Machine-learning estimates for materials that may not exist (not simulated directly):

The (10-10) surface of Sr2PdSi3 [P6/mmm] was studied in ML-r2SCAN, where its work function φ equals 2.3 eV.
Within ML-r2SCAN+D4, the (001) surface of BaV3Te3Se9 [P21/m] is found to have a work function φ of 4.9 eV.
The (0001) surface of ScPb2 [P6222] was studied in ML-r2SCAN, where its work function φ equals 3.8 eV.
Within ML-r2SCAN, a (101)-oriented surface of tetragonal CaCu<sub>2</sub>Ga<sub>7</sub> [P4/mnc] is found to have a work function φ of 4.0 eV.